Surrogate-model predictions

When P41212 SiO2(001) on R-3m BaNiF6(10-10) is calculated with surrogate r2SCAN+rVV10, the work of separation is 1.46 J m⁻².
When anti-ThCr2Si2-type La2BiO2(101) on rhombohedral LaSb5O12(10-14) is calculated with surrogate r2SCAN+rVV10 (remark: this method failed a lab check: work of separation), the work of separation is 1.99 J m⁻².
We ran surrogate r2SCAN+rVV10 on La(111) deposited on Al-terminated AlB2(0001) (remark: this method has passed no lab check, and failed one on pairs that react) and found that its work of separation is 2.43 J m⁻².
When P6222 NbGe2(0001) on Cmcm Zr3AlN(001) is calculated with surrogate r2SCAN+rVV10, the work of separation is 3.2 J m⁻².
We ran surrogate r2SCAN+rVV10 on hexagonal NbN(10-10) on cubic CoAl(100) and found that its work of separation is 4.61 J m⁻².
We ran surrogate r2SCAN+rVV10 on bcc Mo(100) on cubic Ge(110) (remark: this method failed a lab check: work of separation) and found that its work of separation is 3.71 J m⁻².
We ran surrogate r2SCAN+rVV10 on I41md NbP(001) on P4/mbm KAlF4(001) (remark: this method failed a lab check: work of separation) and found that its work of separation is 0.19 J m⁻².
When L21 Co2FeAl(110) on L21 Co2MnGe(110) is calculated with surrogate r2SCAN+rVV10, the work of separation is 5.5 J m⁻².
When orthorhombic CoGe2(201) on hexagonal MoS2(0001) is calculated with surrogate r2SCAN+rVV10 (remark: this method failed a lab check: work of separation), the work of separation is 0.67 J m⁻².
We ran surrogate r2SCAN+rVV10 on α-Ta(110) on tetragonal TaAs(103) and found that its work of separation is 3.85 J m⁻².
We ran surrogate r2SCAN+rVV10 on P-6m2 NbN(10-10) on P-3m1 Sb2Te(0001) and found that its work of separation is 0.46 J m⁻².
We ran surrogate r2SCAN+rVV10 on fcc Au(111) on λ-LaBO3(011) (remark: this method failed a lab check: work of separation) and found that its work of separation is 0.61 J m⁻².
When Pb(001) deposited on OsB2(110) is calculated with surrogate r2SCAN+rVV10 (remark: this method has passed no lab check, and failed one on pairs that react), the work of separation is 1.61 J m⁻².
When Ruddlesden-Popper Ba2ZrS4(110) on rhombohedral NaInSe2(01-12) is calculated with surrogate r2SCAN+rVV10, the work of separation is 0.74 J m⁻².
When P4/mmm MnPd(110) on P63/mmc La(0001) is calculated with surrogate r2SCAN+rVV10, the work of separation is 2.73 J m⁻².
We ran surrogate r2SCAN+rVV10 on γ-Sr2GeSe4(100) on orthorhombic Ag2BaSnS4(001) and found that its work of separation is 0.43 J m⁻².
We ran surrogate r2SCAN+rVV10 on Pm-3m ScPd3(111) on R-3 ZnPdF6(01-12) (remark: this method failed a lab check: work of separation) and found that its work of separation is 3.87 J m⁻².
When tetragonal FeNi(001) on orthorhombic Nb2C(100) is calculated with surrogate r2SCAN+rVV10, the work of separation is 3.59 J m⁻².
We ran surrogate r2SCAN+rVV10 on Cd(0001) deposited on C-terminated Ti3AlC(111) (remark: this method has passed no lab check, and failed one on pairs that react) and found that its work of separation is 1.88 J m⁻².
We ran surrogate r2SCAN+rVV10 on tetragonal PdHg(101) on monoclinic BiVO4(11-1) (remark: this method failed a lab check: work of separation) and found that its work of separation is 0.69 J m⁻².
When orthorhombic FeB(110) on monoclinic CuAl(001) is calculated with surrogate r2SCAN+rVV10, the work of separation is 3.13 J m⁻².
When fcc Pd(100) on tetragonal CoPt(100) is calculated with surrogate r2SCAN+rVV10, the work of separation is 4.1 J m⁻².
When tetragonal AgInS2(101) on tetragonal KrF2(112) is calculated with surrogate r2SCAN+rVV10, the work of separation is 1.1 J m⁻².
We ran surrogate r2SCAN+rVV10 on rhombohedral Sb(0001) on orthorhombic Cu2GeTe3(121) and found that its work of separation is 0.39 J m⁻².